# Predictions of a model fitted to DFT for possibly hypothetical materials (not calculations)

Compound; Functional; Remark; Valence offset (film less substrate) [eV]
tetragonal AlInAs2(100) [zincblende (110)]/orthorhombic CsCuO(110) heterostructure; ML-r2SCAN+rVV10 with HSE06 band edges; -; -0.66
cubic SrF2(110)/cubic Si(110) heterostructure; ML-r2SCAN+rVV10 with HSE06 band edges; -; -5.98
monoclinic HfSe3(001)/cubic PbTiO3(110) heterostructure; ML-r2SCAN+rVV10 with HSE06 band edges; -; 0.29
zircon-type HfSiO4(100)/eulytite-type Bi4Ge3O12(100) heterostructure; ML-r2SCAN+rVV10 with HSE06 band edges; -; -0.91
trigonal SrGeTeO6(11-22)/orthorhombic CaSO4(010) heterostructure; ML-r2SCAN+rVV10 with HSE06 band edges; -; -0.10
eulytite-type Bi4Ge3O12(110)/TiO2(112) [I4_1/amd] heterostructure; ML-r2SCAN+rVV10 with HSE06 band edges; -; 0.31
cubic BaO(100)/tetragonal Cu2HgGeS4(001) heterostructure; ML-r2SCAN+rVV10 with HSE06 band edges; -; -0.73
pyroxene-type BiGaO3(010)/cubic AlP(100) heterostructure, coincidence cell 2; ML-r2SCAN+rVV10 with HSE06 band edges; -; -1.53
Ia-3d Y3Al5O12(110) on F-43m AlAs(110); ML-r2SCAN+rVV10 with HSE06 band edges; -; -3.29
tetragonal MnF2(110)/cubic GaP(110) heterostructure; ML-r2SCAN+rVV10 with HSE06 band edges; -; -1.70
P63/mmc MnTe(11-20) on I41/amd TiO2(112); ML-r2SCAN+rVV10 with HSE06 band edges; -; 3.36
cubic Sc4C3(110)/rhombohedral Ga7Te10(01-12) heterostructure; ML-r2SCAN+rVV10 with HSE06 band edges; -; 0.97
Pmc21 InGaN2(110) [wurtzite (10-10)] on P61 In2Se3(10-10); ML-r2SCAN+rVV10 with HSE06 band edges; -; -0.26
cubic PbSe(100)/tetragonal TeO2(100) heterostructure; ML-r2SCAN+rVV10 with HSE06 band edges; -; 2.45
orthorhombic Ca3VN3(100)/rhombohedral Ca2PI(0001) heterostructure; ML-r2SCAN+rVV10 with HSE06 band edges; -; 1.43
Cmce Bi2TeO6(110) on R-3m KLaO2(0001); ML-r2SCAN+rVV10 with HSE06 band edges; -; -1.36
orthorhombic MgTe2O5(110)/cubic ScF3(110) heterostructure; ML-r2SCAN+rVV10 with HSE06 band edges; -; 4.43
hexagonal MgTe(10-10)/cubic SrTiO3(110) heterostructure; ML-r2SCAN+rVV10 with HSE06 band edges; -; 2.31
trigonal CaZn2As2(0001)/trigonal CaMg2N2(10-11) heterostructure; ML-r2SCAN+rVV10 with HSE06 band edges; -; 0.90
cubic MgSe2(100)/orthorhombic AgCu2PS4(010) heterostructure; ML-r2SCAN+rVV10 with HSE06 band edges; -; 0.01
orthorhombic Li2PdO2(001)/cubic PbSe(100) heterostructure; ML-r2SCAN+rVV10 with HSE06 band edges; -; -1.05
cubic InAs(110)/orthorhombic K2S3(110) heterostructure, coincidence cell 2; ML-r2SCAN+rVV10 with HSE06 band edges; -; 0.55
wolframite InNbO4(010)/cubic Ca3BiN(100) heterostructure; ML-r2SCAN+rVV10 with HSE06 band edges; -; -4.21
F-43m TaRuSb(110) on C2/m Y2Si2O7(110); ML-r2SCAN+rVV10 with HSE06 band edges; -; 4.09
Fm-3m ScN(100) on Ia-3 Gd2O3(110); ML-r2SCAN+rVV10 with HSE06 band edges; 4f levels left out; 2.60
monoclinic La2Si2O7(001)/rhombohedral InF3(01-12) heterostructure; ML-r2SCAN+rVV10 with HSE06 band edges; -; 2.79
tetragonal Ba2PbO4(001)/tetragonal BaSrTi2O6(110) [perovskite (100)] heterostructure; ML-r2SCAN+rVV10 with HSE06 band edges; -; -0.28
Pn-3m SiC2N4(110) on Fm-3m SrSe(100); ML-r2SCAN+rVV10 with HSE06 band edges; -; -1.85
orthorhombic BaGeO3(001)/rhombohedral NdAlO3(01-12) heterostructure, coincidence cell 3; ML-r2SCAN+rVV10 with HSE06 band edges; 4f levels left out; -1.58
cubic ZnGa2O4(111)/tetragonal SnO2(101) heterostructure; ML-r2SCAN+rVV10 with HSE06 band edges; -; 0.88
trigonal Si3N4(10-10)/rhombohedral SrCN2(01-12) heterostructure; ML-r2SCAN+rVV10 with HSE06 band edges; -; -0.14
I41/a SrWO4(101) on P4/mmm K2PtCl4(201), fit 2; ML-r2SCAN+rVV10 with HSE06 band edges; -; -0.91